Surrogate-model predictions

Hf(0001) on VC(001) (rock salt structure) by ML-r2SCAN+rVV10 (remark: this method has passed no lab check, and failed one on pairs that react) => W_sep 4.25 J/m^2
PtCoO2(0001) [R-3m] covered by LaRu2(111) [Fd-3m] by ML-r2SCAN+rVV10 => W_sep 4.49 J/m^2
Fm-3m NiO(100) on Pnma CsPbBr3(010) by ML-r2SCAN+rVV10 => W_sep 0.56 J/m^2
Pm-3m RuAl(100) on I4/mcm TiSb2(101) by ML-r2SCAN+rVV10 => W_sep 4.72 J/m^2
MoP(0001) [P-6m2] covered by HfMo2(111) [Fd-3m] by ML-r2SCAN+rVV10 => W_sep 6.25 J/m^2
Ba3SnO(111) [Pm-3m] covered by Cu2SnTe3(101) [Imm2] by ML-r2SCAN+rVV10 => W_sep 1.52 J/m^2
Ta2Te3(20-1) [C2/m] covered by PrH2(111) [Fm-3m] by ML-r2SCAN+rVV10 => W_sep 0.99 J/m^2
Mg(0001) in contact with NbO(110) (niobium monoxide type) by ML-r2SCAN+rVV10 (remark: this method has passed no lab check, and failed one on pairs that react) => W_sep 1.99 J/m^2